These calculated values have been blurred a little, so none is exact

approximate hybrid DFT (HSE06) gives the Ba–Sr complex (Ba<sub>Hf</sub>–Sr<sub>Hf</sub>) in m-HfO<sub>2</sub> (remark: the host may rearrange around Ba_Hf–Sr_Hf(0); the host may rearrange around Ba_Hf(0); the host may rearrange around Sr_Hf(0)) a binding energy (positive if they attract) (between neutral defects) of 1.47 eV.
approximate hybrid DFT (HSE06) predicts that the N–Se complex (N<sub>Si</sub>–Se<sub>Si</sub>) in Si-I has a binding energy (positive if they attract) (N_Si(0) + Se_Si(+1) → N_Si–Se_Si(+1)) of 3.32 eV.